Machine-learning estimates for possibly hypothetical materials (not simulated directly)

When CaAgBiSe3 [P21/m] is calculated with ML-r²SCAN and r²SCAN+rVV10, the electronic permittivity is 10. When CuPtO3 [P21/c] is calculated with ML-r²SCAN and HSE06, the electronic permittivity is 7.3. When CsAlF4·2H2O [No. 15] is calculated with ML-HSE06, the electronic permittivity is 2.0. We ran ML-HSE06+D3 on Si5Sb2Se3 [No. 62] and found that its electronic permittivity is 9. We ran ML-r2SCAN on BaLu2Se4 [No. 62] and found that its electronic permittivity by r2SCAN is 6.3. When CuNiTiO4 [No. 74] is calculated with ML-r²SCAN+U and HSE06, the electronic permittivity is 5.2. We ran ML-r²SCAN and r²SCAN+rVV10 on CsNaLiSb [R-3m] and found that its electronic permittivity is 6.1. When InGe2AsSe7O2 [P-1] is calculated with ML-r2SCAN, the electronic permittivity by r2SCAN is 5.8. We ran ML-r²SCAN and r²SCAN+rVV10 on In2Cl3 [No. 12] and found that its electronic permittivity is 4.4. We ran ML-r2SCAN on AgBe2GaSe4 [No. 121] and found that its electronic permittivity is 6.6. When Y3GaS6 [No. 36] is calculated with ML-HSE06, the electronic permittivity is 5.7. We ran ML-HSE06 on ThBe4N4 [No. 87] and found that its electronic permittivity is 6.1. We ran ML-HSE06 on Ti3SnO7 [No. 4] and found that its electronic permittivity is 5.8. We ran ML-r²SCANh on Sr2Li5MnAl2S9 [No. 2] and found that its electronic permittivity is 4.7. When CaBiRuO6 [Cmm2] is calculated with ML-HSE06, on the structure from r²SCANh, the electronic permittivity in HSE06 is 6.2. When K2(NO2)(NO3) [P1] is calculated with ML-r2SCAN, the electronic permittivity by r2SCAN is 2.2. When BaAsS2 [No. 14] is calculated with ML-r²SCAN and r²SCAN+rVV10, the electronic permittivity is 6.0. When strontium gallate (SrGa2O4) [No. 62] is calculated with ML-r2SCAN, the electronic permittivity is 4.0. When W2O3(PO4)2 [No. 11] is calculated with ML-r²SCANh, the electronic permittivity is 3.4. When SbAlZrO6 [No. 149] is calculated with ML-r2SCAN, the electronic permittivity is 4.1. We ran ML-r2SCAN on Mg3Mn2Zn4Cd3S12 [No. 164] and found that its electronic permittivity is 5.7. When TeP2O6 [No. 15] is calculated with ML-HSE06, on the structure from r²SCAN+U, the electronic permittivity in HSE06 is 3.1. We ran ML-r2SCAN on Ba3Mn9ZnCdO20 [No. 5] and found that its electronic permittivity is 5.3. We ran ML-r²SCANh on Sr2LaNbO6 [Fm-3m] and found that its electronic permittivity is 4.0. When HgSr5I12 [No. 1] is calculated with ML-r2SCAN, the electronic permittivity by r2SCAN is 3.7. We ran ML-HSE06 on calcium telluride (CaTe) [No. 225] and found that its electronic permittivity is 5.8. When Ba7RaCa8Cu8F48 [No. 74] is calculated with ML-r2SCAN, the electronic permittivity is 2.5. When Mg2Ti3O8 [No. 12] is calculated with ML-r2SCAN, the electronic permittivity is 4.6. When yttrium pyrogermanate (Y2Ge2O7) [No. 12] is calculated with ML-r²SCAN and HSE06, the electronic permittivity is 3.1. When glycine (C2H5O2N) [No. 4] is calculated with ML-HSE06, the electronic permittivity is 2.4. When LiBeN [No. 14] is calculated with ML-r2SCAN, the electronic permittivity is 4.1. We ran ML-PBE0 on Sc6HfO11 [No. 36] and found that its electronic permittivity is 4.0.